Rough figures, taken from calculations and perturbed at random

## diamond-cubic Ge, pair made of substitutional B and substitutional Ga
approximate HSE06 results
binding energy (positive if they attract) (Fermi level at the conduction band's bottom): -0.35 eV

## Si (Fd-3m), Se migration by the vacancy mechanism, diamond-cubic, on Si's site, paired with a vacancy of Si, charge +1, unpaired electrons: 1
approximate r2SCAN results
remark: The lowest form's or the saddle's largest moves, in the smaller cell and then in HSE06, add up to over 0.8 Å, so HSE06's value is less sure
migration barrier (in all three dimensions): 2.14 eV

## Hf1 O4 Zr1 (Pc), pair made of Hf-site Sr and Hf-site Sr, an ordered alloy
approximate HSE06 results
remark: the host may rearrange around Sr_Hf–Sr_Hf(0)
binding energy (positive if they attract) (Sr_Hf(0) + Sr_Hf(0) → Sr_Hf–Sr_Hf(0)): 0.41 eV

## quartz (SiO2) (P3221), pair made of O-site S and Cu at an interstitial site
approximate HSE06 results
remark: S_O–Cu_i(+2) is lower with its parts further apart; S_O(+2) may not be converged; the host may rearrange around S_O(+2)
binding energy (positive if they attract) (Fermi level at the valence band's top): -1.47 eV

## β-Ga2O3 (C2/m), pair made of O-site Cl and Ga-site Mg
approximate HSE06 results
binding energy (positive if they attract) (Cl_O(+1) + Mg_Ga(-1) → Cl_O–Mg_Ga(0)): 0.4 eV

## Hf1 O4 Si1 (I41/amd), pair made of O-site F and Si-site P
approximate HSE06 results
transition level above valence band (+2/0): 3.99 eV

## zinc-blende AlAs (F-43m), Be on Al's site next to C on As's site
approximate HSE06 results
remark: Be_Al–C_As(0) may not be converged
transition level above valence band (0/-1): -0.08 eV

## fcc Rh, Al–vacancy pair moving on the Rh sublattice
approximate r2SCAN results
migration barrier (in all three dimensions): 1.82 eV

## wurtzite GaN (P63mc), Cd on Ga's site next to Ge on Ga's site
approximate HSE06 results
binding energy (positive if they attract) (between neutral defects): 3.73 eV

## Hf1 O2 (Pca21), pair made of O-site C and Hf-site Sr
approximate HSE06 results
binding energy (positive if they attract) (C_O(+2) + Sr_Hf(-2) → C_O–Sr_Hf(0)): 1.44 eV

## B1 MgO, pair made of O-site N and the O vacancy
approximate HSE06 results
transition level above valence band (+2/+1): 1.76 eV

## C (Fd-3m), pair made of substitutional Be and H at an interstitial site
approximate HSE06 results
remark: at or just beyond a band edge in HSE06
transition level above valence band (+1/0): 0.33 eV

## 4H-SiC, pair made of Si-site vanadium and a C self-interstitial
approximate HSE06 results
binding energy (positive if they attract) (vanadium_Si(-1) + C_i(0) → vanadium_Si–C_i(-1)): 2.55 eV

## zincblende CdTe, diffusion of interstitial Ag, charge state +1
approximate r2SCAN results
migration barrier (in all three dimensions): 0.05 eV

## rutile TiO2 (P42/mnm), pair made of Ti-site Nb and the O vacancy
approximate HSE06 results
remark: sensitive to the host's soft mode; Nb_Ti–v_O(+3) may not be converged
transition level above valence band (+3/0): 3.28 eV

## tetragonal SrTiO3, pair made of Sr-site Na and Ti-site Sc
approximate HSE06 results
remark: sensitive to the host's soft mode; the perfect host can distort, which the reference lacks; the host may rearrange around Na_Sr–Sc_Ti(0)
binding energy (positive if they attract) (between neutral defects): 0.36 eV

## GeO2 (P3121), F migration by the vacancy mechanism, α-quartz, on O's site, paired with a vacancy of O, charge +3
approximate r2SCAN results
remark: The guest and the vacancy have formal charges of one sign, so they may repel, and be kept together only by the definition; In r2SCAN a form with the empty site further from the guest, or the host further rearranged, lies up to 0.2 eV below the lowest compact form
migration barrier (along [0 0 1]): 2.35 eV

## Ga1 In1 O4 Zn1 (P2/m), pair made of a Ga antisite on the Zn site and a Ga antisite on the Zn site, an ordered alloy
approximate HSE06 results
binding energy (positive if they attract) (Fermi level at the conduction band's bottom): -0.47 eV

## sapphire (Al2O3), pair made of the Al vacancy and the O vacancy
approximate HSE06 results
remark: v_Al can rearrange into a lower defect
binding energy (positive if they attract) (v_Al(-2) + v_O(+2) → v_Al–v_O(0)): 3.34 eV

## ZnTe (F-43m), Pt migration by the interstitial mechanism, zinc-blende, charge 0
approximate r2SCAN results
migration barrier (in all three dimensions): 0.76 eV

## 2H-AlN, pair made of Al-site B and Al-site Ge
approximate HSE06 results
transition level above valence band (+1/-1): 4.69 eV

## rocksalt TiC, diffusion of interstitial O
approximate r2SCAN results
migration barrier (in all three dimensions): 3.96 eV

## Ir (Fm-3m), He migration by the interstitial mechanism, fcc
approximate r2SCAN results
migration barrier (in all three dimensions): 0.48 eV

## β-Si3N4, diffusion of interstitial S, charge state -2
approximate r2SCAN results
migration barrier (along [0 0 1]): 0.23 eV

## zincblende BN, diffusion of interstitial Ti, charge state +2
approximate r2SCAN results
migration barrier (in all three dimensions): 0.75 eV

## fcc Au, Nb–vacancy pair moving on the Au sublattice
approximate r2SCAN results
migration barrier (in all three dimensions): 1.54 eV

## zincblende GaAs, pair made of a Ga antisite on the As site and As-site Si
approximate HSE06 results
binding energy (positive if they attract) (Ga_As(+1) + Si_As(-1) + h⁺ → Ga_As–Si_As(+1)): 0.4 eV

## m-ZrO2, pair made of Zr-site Si and H at an interstitial site
approximate HSE06 results
binding energy (positive if they attract) (Si_Zr(0) + H_i(-1) → Si_Zr–H_i(-1)): 1.98 eV

## cubic Y2O3, pair made of Y-site Ge and Y-site Hf
approximate HSE06 results
remark: some electrons of Ge_Y(-2) may be the host's own
binding energy (positive if they attract) (Ge_Y(-2) + Hf_Y(+1) → Ge_Y–Hf_Y(-1)): 1.09 eV

## CaF2 (Fm-3m), N migration by the interstitial mechanism, fluorite-type, charge +1, unpaired electrons: 2
approximate r2SCAN results
migration barrier (in all three dimensions): 0.97 eV

## CuAu-I ordered InGaAs2 (P-4m2), Sn on In's site next to a vacancy of Ga, an ordered alloy
approximate HSE06 results
remark: Sn_In–v_Ga can rearrange into a lower defect; v_Ga can rearrange into a lower defect
binding energy (positive if they attract) (between neutral defects): 1.18 eV

## O4 Si1 Zr1 (I41/amd), pair made of O-site N and Si-site P
approximate HSE06 results
remark: N_O–P_Si(+6) may not be converged; N_O–P_Si(+5) may not be converged; the host may rearrange around N_O–P_Si(+5)
transition level above valence band (+6/+5): 0.62 eV